Provenance: each value below was estimated by a machine-learned model emulating the named method, and none was calculated or measured. Some random noise has been added.

In the ML-r²SCAN description of one sodium atom in an interstitial position where Ta5Sb4 meets Ge (111) (remark: an idealized interface), the interfacial segregation energy is about -1.94 eV.
For tin on a host lattice site sitting between the ErAu film and the Si (111) surface (remark: an idealized interface), the best-site segregation energy (interface minus semiconductor interior) at the ML-r²SCAN level of theory is -0.58 eV.
System: interstitial tantalum in the interfacial region of amorphous Lu0.8Nb0.2O1.7/Ge (100) (remark: an idealized interface; a learned potential made the glass); functional: ML-r²SCAN; segregation energy (best interface site versus semiconductor bulk, negative values favour pile-up): -4.1 eV.
If you need the interfacial segregation energy for an interstitial tantalum atom at the interface that SiGe (110) forms with ScSi (remark: an idealized interface), ML-r²SCAN gives about -1.86 eV.
The ML-r²SCAN data give the bulk-to-interface transfer energy (dopant energy at the best interface site minus that in the semiconductor) for sulfur substituting for Si located at the SiGe (100)/alpha-FeSi2 boundary (remark: an idealized interface) as -1.61 eV.
ML-r²SCAN | an extra sodium atom between lattice sites at the junction of amorphous Sc0.9Hf0.1O1.55 and Si (100) (remark: an idealized interface; a learned potential made the glass) | interfacial dopant segregation energy | about -3.0 eV
We report the ML-r²SCAN interface segregation energy for tin at a site normally held by Ge at the interface of GdSi on Ge (110) (remark: an idealized interface) as about -0.4 eV.
For one sodium atom in an interstitial position at the In/Ge (111) interface (remark: an idealized interface), we find the ML-r²SCAN energy of segregation (dopant at the optimal interface site minus dopant in the semiconductor) to be -1.07 eV.
In ML-r²SCAN, the interface segregation energy (lowest-energy interface site minus semiconductor bulk site) associated with an interstitial chromium atom where ScGa2 meets SiGe (100) (remark: an idealized interface) is -1.6 eV.
System: one nickel atom in an interstitial position at the interface of Si (111) with an overlayer of V3Sn (relaxed from COD 1540204) (remark: an idealized interface); functional: ML-r²SCAN; bulk-to-interface segregation energy: -1.60 eV.
ML-r²SCAN segregation energy (dopant energy at the best interface site minus that inside the semiconductor) for an interstitial hafnium atom at the interface of LaGe on Si (110) (remark: an idealized interface): about -2.51 eV.
The ML-r²SCAN functional places the dopant segregation energy (best interface site relative to the semiconductor interior, negative if the interface is preferred) for aluminum occupying one Si site placed at the Sc-on-SiGe (110) interface (remark: an idealized interface) at -0.6 eV.
Using ML-r²SCAN, we find that the bulk-to-interface transfer energy (dopant energy at the best interface site minus that in the semiconductor) for the IrSi/Si (110) heterointerface hosting the Ag_i defect (remark: an idealized interface) is -1.4 eV.
For reference, the ML-r²SCAN segregation energy (minimum dopant energy over interface sites minus its energy within the semiconductor) for a single selenium atom replacing Si at the plane of contact between YAs and Si (100) (remark: an idealized interface) is -3.17 eV.
Next is a single iron interstitial at the interface that Si (111) forms with Nb3Ge (A15) (remark: an idealized interface), where ML-r²SCAN puts the segregation energy (energy change on moving the dopant from inside the semiconductor to its most stable interface site) at about -2.85 eV.
